{"compound": "Al2GaBr9O27", "space_group": "#173", "method": "ML-r²SCAN", "largest thickness coupling k2 [%]": 7.5}
{"compound": "Cr3Ni2Si2", "space_group": "#65", "method": "ML-r²SCAN", "mean field temperature [K]": 1617}
{"compound": "Sr4MnSn3O12", "space_group": "#229", "method": "ML-r²SCAN+U shifted to the HSE06 gap", "Abbe number": 20}
{"compound": "RbUTaS6", "space_group": "#149", "method": "ML-r²SCAN with spin–orbit coupling", "conduction spin splitting coefficient α [eV Å]": 0.145}